# ML estimates for known or invented materials (not first-principles results)

monoclinic Pd4ScBi [C2/m, monoclinic] was studied in ML-r²SCAN, where its Drude plasma frequency equals 4.54 eV. orthorhombic Y12Sb5Te5IrPt [Amm2, orthorhombic] was studied in ML-r²SCAN, where its Drude plasma frequency equals 2.05 eV. monoclinic HfZr5B2C4 [C2/m, monoclinic] was studied in ML-r²SCAN, where its Drude plasma frequency equals 3.22 eV. Within ML-r²SCAN, tetragonal Y2VSi5Ni6 [P-4m2, tetragonal] is found to have a Drude plasma frequency of 2.73 eV.